Machine-learning estimates, not calculations

crystal & functional & remark & work per unit area to separate the interface into two free surfaces [J/m^2] \\
\hline
cubic NbC(100)/rhombohedral Bi$_4$Se$_3$(0001) junction & estimated r2SCAN+rVV10 & - & 0.71 \\
R-3m RbTbS2(10-11) on Fm-3m BaO(100) & estimated r2SCAN+rVV10 & - & 0.37 \\
fcc Cu(111)/cubic SrS(100) junction & estimated r2SCAN+rVV10 & this method failed a lab check: work of separation & 0.87 \\
γ′-Cu$_3$Al(100)/zircon-type ZrSiO$_4$(110) junction & estimated r2SCAN+rVV10 & this method failed a lab check: work of separation & 0.93 \\